a Ge (111)/YCuS2 (001) heterostructure was studied in ML-r²SCAN+rVV10 with HSE06 band edges, where its barrier height for holes going from Ge to YCuS2 equals 1.75 eV.
a tetragonal ZrO2 (001)/TbNiSb (110) heterostructure was studied in ML-r²SCAN+rVV10 with HSE06 band edges (remark: 4f levels left out), where its barrier height for holes going from ZrO2 to TbNiSb equals -4.47 eV.
Within ML-r²SCAN+rVV10 with HSE06 band edges, P63/mmc MnTe(0001) on Fm-3m CeO2(111) is found to have a barrier height for holes going from MnTe to CeO2 of 1.45 eV.
Within ML-r²SCAN+rVV10 with HSE06 band edges, a SnSb2Te4 (0001)/Al5C3N (0001) heterostructure is found to have a barrier height for holes going from SnSb2Te4 to Al5C3N of 0.34 eV.
a Ba2PbO4 (112)/Ga2S3 (010) heterostructure was studied in ML-r²SCAN+rVV10 with HSE06 band edges, where its barrier height for holes going from Ba2PbO4 to Ga2S3 equals -1.14 eV.
Within ML-r²SCAN+rVV10 with HSE06 band edges, a CaZrO3 (100)/Si (110) heterostructure, lattice match 3 is found to have a barrier height for holes going from CaZrO3 to Si of -4.01 eV.
Within ML-r²SCAN+rVV10 with HSE06 band edges, a CdF2 (111)/SiC2N4 (110) heterostructure is found to have a barrier height for holes going from CdF2 to SiC2N4 of -2.33 eV.
Within ML-r²SCAN+rVV10 with HSE06 band edges, a LaAsTe (001)/KBr (110) heterostructure is found to have a barrier height for holes going from LaAsTe to KBr of 3.37 eV.
Within ML-r²SCAN+rVV10 with HSE06 band edges, a Ca4Bi2O (001)/MgNb2O6 (010) heterostructure is found to have a barrier height for holes going from Ca4Bi2O to MgNb2O6 of 4.87 eV.
a Zn3P2 (101)/hexagonal MoTe2 (0001) heterostructure, lattice match 2 was studied in ML-r²SCAN+rVV10 with HSE06 band edges, where its barrier height for holes going from Zn3P2 to MoTe2 equals 0.67 eV.
a SnF4 (001)/trigonal SiO2 (01-11) heterostructure was studied in ML-r²SCAN+rVV10 with HSE06 band edges, where its barrier height for holes going from SnF4 to SiO2 equals -2.11 eV.
Within ML-r²SCAN+rVV10 with HSE06 band edges, a ZnV2O6 (001)/Ca3AsN (100) heterostructure is found to have a barrier height for holes going from ZnV2O6 to Ca3AsN of -3.03 eV.
Within ML-r²SCAN+rVV10 with HSE06 band edges, an InAs (110)/LiCl (100) heterostructure is found to have a barrier height for holes going from InAs to LiCl of 2.96 eV.
P-3m1 SrZn2P2(10-11) on Pnma ScAlO3(100) was studied in ML-r²SCAN+rVV10 with HSE06 band edges, where its barrier height for holes going from SrZn2P2 to ScAlO3 equals 3.89 eV.
Within ML-r²SCAN+rVV10 with HSE06 band edges, a CaTiO3 (010)/SrO (100) heterostructure is found to have a barrier height for holes going from CaTiO3 to SrO of 0.11 eV.
Within ML-r²SCAN+rVV10 with HSE06 band edges, P63/mmc GaSe(0001) on F-43m InP(111)A, fit 3 is found to have a barrier height for holes going from GaSe to InP of -0.88 eV.
a Sb2Te3 (0001)/hexagonal CdSe (0001)A heterostructure, lattice match 2 was studied in ML-r²SCAN+rVV10 with HSE06 band edges, where its barrier height for holes going from Sb2Te3 to CdSe equals 0.46 eV.
a CaF2 (110)/Ca2PI (10-14) heterostructure was studied in ML-r²SCAN+rVV10 with HSE06 band edges, where its barrier height for holes going from CaF2 to Ca2PI equals -5.94 eV.
P-4m2 InGaAs2(100) [zincblende (110)] on P42/mnm SnO2(101), fit 2 was studied in ML-r²SCAN+rVV10 with HSE06 band edges, where its barrier height for holes going from InGaAs2 to SnO2 equals 2.71 eV.
Within ML-r²SCAN+rVV10 with HSE06 band edges, I-42d AgInTe2(110) on R-3m Bi2Te3(0001) is found to have a barrier height for holes going from AgInTe2 to Bi2Te3 of 0.31 eV.
Within ML-r²SCAN+rVV10 with HSE06 band edges, P-421m BaS3(100) on Ama2 Sr2SnS4(010) is found to have a barrier height for holes going from BaS3 to Sr2SnS4 of 0.37 eV.
Pnma SrHfO3(010) on I-42d CuInSe2(110) was studied in ML-r²SCAN+rVV10 with HSE06 band edges, where its barrier height for holes going from SrHfO3 to CuInSe2 equals -2.50 eV.
a Sr2NBr (10-14)/cubic SrZrO3 (110) heterostructure, lattice match 2 was studied in ML-r²SCAN+rVV10 with HSE06 band edges, where its barrier height for holes going from Sr2NBr to SrZrO3 equals 2.58 eV.
a WSe2 (0001)/ZnCr2O4 (100) heterostructure was studied in ML-r²SCAN+rVV10 with HSE06 band edges, where its barrier height for holes going from WSe2 to ZnCr2O4 equals 2.35 eV.
Within ML-r²SCAN+rVV10 with HSE06 band edges, a BAs (110)/Ge (110) heterostructure is found to have a barrier height for holes going from BAs to Ge of -0.34 eV.
Within ML-r²SCAN+rVV10 with HSE06 band edges, a SrAl4O7 (110)/As2Se3 (010) heterostructure is found to have a barrier height for holes going from SrAl4O7 to As2Se3 of -1.85 eV.
an AlInAs2 (001) [zincblende (100)]/Na3P (10-11) heterostructure, lattice match 2 was studied in ML-r²SCAN+rVV10 with HSE06 band edges, where its barrier height for holes going from AlInAs2 to Na3P equals 0.11 eV.
Within ML-r²SCAN+rVV10 with HSE06 band edges, Pnma ThS2(001) on P-3m1 CaCd2Sb2(0001) is found to have a barrier height for holes going from ThS2 to CaCd2Sb2 of -1.38 eV.
Within ML-r²SCAN+rVV10 with HSE06 band edges, an Al6Ge5 (10-11)/ZrOS (110) heterostructure is found to have a barrier height for holes going from Al6Ge5 to ZrOS of 2.54 eV.
a PbS (111)/Li2O (111) heterostructure was studied in ML-r²SCAN+rVV10 with HSE06 band edges, where its barrier height for holes going from PbS to Li2O equals 1.88 eV.
F-43m AlAs(110) on I-42d CuGaS2(110) was studied in ML-r²SCAN+rVV10 with HSE06 band edges, where its barrier height for holes going from AlAs to CuGaS2 equals 0.22 eV.
Within ML-r²SCAN+rVV10 with HSE06 band edges, a La2Hf2O7 (110)/YPO4 (100) heterostructure is found to have a barrier height for holes going from La2Hf2O7 to YPO4 of 1.21 eV.